ML-r²SCAN predicts that MnSi (P6_3/mmc) has an interband contribution to ε2 at 2 eV of 18.3. ML-r²SCAN predicts that Nb2Ni2SnPb (P6_3/mmc) has an interband contribution to ε2 at 2 eV of 22.3. ML-r²SCAN predicts that Sr2Nb5Zn9 (P4/mmm) has an interband contribution to ε2 at 2 eV of 20.1. ML-r²SCAN gives Sr8Te2Pd9Pt (P-6m2) an interband contribution to ε2 at 2 eV of 11.2. ML-r²SCAN predicts that TaFe7C (Cmmm) has an interband contribution to ε2 at 2 eV of 23.7. ML-r²SCAN predicts that BaNi4As2 (R-3c) has an interband contribution to ε2 at 2 eV of 12.6. ML-r²SCAN gives Ta5IrRuPt3 (P6_3/mmc) an interband contribution to ε2 at 2 eV of 23.9. ML-r²SCAN predicts that Hf3Ti6Ga9Rh2O4 (P-62m) has an interband contribution to ε2 at 2 eV of 23.1. ML-r²SCAN predicts that Sc2CuGa9 (Pmmm) has an interband contribution to ε2 at 2 eV of 36.5. ML-r²SCAN gives ScNiIn (Pnma) an interband contribution to ε2 at 2 eV of 19.3. ML-r²SCAN predicts that LaZnCuAl (C2/m) has an interband contribution to ε2 at 2 eV of 22.8. ML-r²SCAN gives Cu5ZnSe5 (C2/m) an interband contribution to ε2 at 2 eV of 3.82.